* AlP–Al0.0625Ga0.9375As0.375P0.625 heterointerface, coherently strained to (001)-oriented Al0.9375Ga0.0625As: ML-HSE06 + spin-orbit coupling (remark: this method failed a lab check) hole barrier from the first layer into the second -0.69 eV